Learned estimates of DFT results for real and hypothetical materials (not calculations).

We ran ML-r2SCAN on NaAsS$_2$ [R$\bar{3}$] and found that its clamped-ion permittivity ε$_∞$ computed with the r2SCAN functional is 4.91.
We ran ML-HSE06 on Th$_3$S$_4$ [P6$_3$/m] and found that its predicted bandgap is 0.00 eV.
We ran ML-HSE06 on ordered Sn$_{0.5}$Ge$_{0.5}$Sb$_{0.25}$As$_{0.75}$ [C2] and found that its predicted bandgap is 0.35 eV.
We ran ML-HSE06 on Ba$_8$P$_5$H [I$\bar{4}$] and found that its predicted bandgap is 1.79 eV.